A fitted model's guesses for possibly hypothetical materials (not first-principles results):

When the (11$\bar{2}$0) HfZnN$_2$ surface (space group P3m1) is calculated with ML-r²SCAN, the surface energy is 1.74 J/m².
When the (323) surface of Be8Hg3ZnSe12 (space group P1) is calculated with ML-r²SCAN, the surface energy is 0.39 J/m².
When the (110) Ge$_3$Ni$_7$Hg$_2$ surface (space group P4/mmm) is calculated with ML-r²SCAN, the surface energy is 1.06 J/m².
We ran ML-r²SCAN on the (111) ordered Ba$_{0.25}$Sr$_{0.75}$AgBi surface (space group P2/m) and found that its surface energy is 0.55 J/m².
We ran ML-r2SCAN+rVV10 on the (11$\bar{2}$0) Ir$_2$La$_4$Br surface (space group R$\bar{3}$m) and found that its surface energy is 0.77 J/m².
When the (100) surface of V4C5 (space group I4/m) is calculated with ML-r²SCAN, the surface energy is 1.71 J/m².
When the (010) TiY$_4$O$_4$Se$_4$ surface (space group C2/m) is calculated with ML-r²SCAN, the surface energy is 0.78 J/m².
We ran ML-r²SCAN on the (0001) Mn$_3$As$_2$ surface (space group P$\bar{3}$m1) and found that its surface energy is 0.69 J/m².
When the (103) MgAg$_2$GeSe$_4$ surface (space group I$\bar{4}$) is calculated with ML-r2SCAN+rVV10, the surface energy is 0.58 J/m².
We ran ML-r2SCAN+rVV10 on the (20$\bar{1}$) ReTa$_5$Cs$_6$OBr$_2$F$_{32}$ surface (space group P1) and found that its surface energy is 0.17 J/m².
When the (103) surface of MnRhZn6 (space group P4/mmm) is calculated with ML-r²SCAN, the surface energy is 1.28 J/m².
We ran ML-r²SCAN on the (2-21) surface of Na4Zn3V3O12Cl (space group P-1) and found that its surface energy is 0.46 J/m².
We ran ML-r2SCAN+rVV10 on the (100) surface of GaPSe2H2 (space group C2) and found that its surface energy is 0.20 J/m².
When the (110) BiInSc$_9$Sb$_2$Te$_6$ surface (space group Pmn2$_1$) is calculated with ML-r2SCAN+rVV10, the surface energy is 0.84 J/m².
When the (0001) surface of LaLu2Rh9S18 (space group R-3m) is calculated with ML-r2SCAN+rVV10, the surface energy is 1.02 J/m².
When the (213) surface of BiAlO4 (space group I41md) is calculated with ML-r2SCAN+U+rVV10, the surface energy is 1.39 J/m².
When the (001) Ni$_3$TaGe surface (space group P4mm) is calculated with ML-r2SCAN+rVV10, the surface energy is 1.89 J/m².
When the (110) Cs10AsNSe8Cl4 surface (space group Imm2) is calculated with ML-r²SCAN, the surface energy is 0.14 J/m².
When the (001) Sn$_8$ScFe$_7$Cu$_{16}$Se$_{32}$ surface (space group I$\bar{4}$2m) is calculated with ML-r²SCAN, the surface energy is 0.40 J/m².
We ran ML-r²SCAN on the (100) ordered HfSn$_{0.75}$Ge$_{0.25}$O$_4$ surface (space group I$\bar{4}$m2) and found that its surface energy is 1.37 J/m².
We ran ML-r²SCAN on the (0001) Mo$_9$Ca$_2$N$_{12}$ surface (space group P$\bar{3}$1m) and found that its surface energy is 1.79 J/m².
We ran ML-r2SCAN+rVV10 on the (001) NbZrS$_4$ surface (space group P2/m) and found that its surface energy is 0.19 J/m².
When the (011) AlMoB surface (space group Cmcm) is calculated with ML-r2SCAN+rVV10, the surface energy is 2.52 J/m².
When the (001) Y$_3$Rb$_2$Te$_6$ surface (space group C2/m) is calculated with ML-r2SCAN+rVV10, the surface energy is 0.30 J/m².